formula & space group & system & method & remark & result \\
\hline
Sr$_2$InSbO$_6$ & C2/m & F$_{O}$ defect & ML-DD-RSH-CAM & further charges may be stable & E(0/-) - E$_{VBM}$ 5.0 eV \\
Li3Y8Al12Rh3 & P3m1 & - & ML-r2SCAN & - & formation energy -0.6 eV/atom \\